Learned estimates of DFT results for possibly hypothetical materials:

Q: What does an ML model of a dielectric-dependent hybrid with spin–orbit coupling give for the junction between NaTa$_{0.25}$Sb$_{0.75}$O$_3$ and KNbO$_3$, coherently strained to (001)-oriented SrTiO$_3$ (remark: this method failed a lab check)?
A: The VBO (NaTa$_{0.25}$Sb$_{0.75}$O$_3$ relative to KNbO$_3$) is -0.66 eV.